# ML estimates for possibly hypothetical materials (not simulated directly)

an ML model of a dielectric-dependent hybrid+SOC run on interface of β-AlIn0.5Ga0.5O3 with β-Al0.5Ga1.5O3 on a (−201) β-Al0.5Ga1.5O3 substrate (remark: this method failed a lab check) finished: conduction band lineup (β-Al0.5Ga1.5O3 measured from β-AlIn0.5Ga0.5O3) = 0.12 eV
an ML model of a dielectric-dependent hybrid+SOC run on interface of β-Al1.25In0.25Ga0.5O3 with β-Al0.75In0.5Ga0.75O3 on a (−201) β-Al0.5In0.25Ga1.25O3 substrate (remark: this method failed a lab check) finished: conduction band lineup (β-Al0.75In0.5Ga0.75O3 measured from β-Al1.25In0.25Ga0.5O3) = -0.51 eV
an ML model of a dielectric-dependent hybrid+SOC run on interface of β-Al0.5Ga1.5O3 with β-Al1.5In0.5O3 on a (010) β-Al0.75In0.25GaO3 substrate (remark: this method failed a lab check) finished: conduction band lineup (β-Al1.5In0.5O3 measured from β-Al0.5Ga1.5O3) = 0.32 eV
an ML model of a dielectric-dependent hybrid+SOC run on interface of β-In0.5Ga1.5O3 with β-Al0.25In0.25Ga1.5O3 on a (001) β-Ga2O3 substrate (remark: this method failed a lab check) finished: conduction band lineup (β-Al0.25In0.25Ga1.5O3 measured from β-In0.5Ga1.5O3) = 0.35 eV